Estimated by a model fitted to DFT

surrogate HSE06 gives the nearest-neighbour pair of Be occupying one Ga site and Cl on the N sublattice in wurtzite GaN [P63mc] a binding energy with pair and constituents neutral of 4.48 eV.

ML-HSE06 gives Ba on the Zr site next to F in place of one O atom in monoclinic ZrO2 a binding energy (positive if they attract) (Fermi level at the host's own trapped hole's level) of 0.26 eV.

surrogate HSE06 gives the nearest-neighbour pair of a single Mn atom replacing Al and an extra C atom between lattice sites in wurtzite AlN a binding energy (positive if they attract) (Mn_Al(-1) + C_i(-2) → Mn_Al–C_i(-3)) of -0.54 eV.